# Values estimated by a neural network for real and hypothetical materials

Calculations on dilute-limit Ba incorporation in Bi in I4/mmm with ML-r2SCAN yield a solution enthalpy referenced to the pure solute element of -1.86 eV.
With ML-r2SCAN, we obtain for dilute-limit Co incorporation in Ga in I4/mmm a solution enthalpy referenced to the pure solute element of 0.36 eV.
Calculations on a dilute W solute in Al in I41/amd with ML-r2SCAN yield a solution enthalpy referenced to the pure solute element of 0.03 eV.
Calculations on dilute-limit Hf incorporation in bcc V with ML-r2SCAN yield a solution enthalpy referenced to the pure solute element of 0.93 eV.